Learned estimates of DFT results

Compound	Symmetry	Theory	ΔE to next VB (same spin) [eV]
Eu2CuF8	#12	ML-r²SCAN+U	0.077
C16H28Y2MoO8	#2	ML-r²SCAN+rVV10	0.112
KNiAsO4	#62	ML-r²SCAN+U	0.000
C6H14F5MoN2O2	#2	ML-r²SCAN+rVV10	0.050